Estimates, from a fitted model

Table. ML-estimated band gap energy [electron volts].
Ba0.03Te0.97O2 3.6
TaC3N9H6O 3.2
RbBaF3 9.9
GeTeRh 0.80
KCl0.9O0.1 6.3
Ca3InSb7Zn6 0.22
GdSO 2.5
RbTb0.15Nd1.85AgSe4 1.7
La5As2Se9Cl3 2.0
Cs2Sn0.91In0.09I5.89 1.2
Ca2Ni0.45Cu0.55O3 [No. 71] 1.7
Cd0.75Hg0.25Te 0.77
ErLu6HO10 5.3
Ni0.27Cu0.73Al2O4 2.6
K3TbV0.08P1.92O8 5.2
AsP2O7 4.3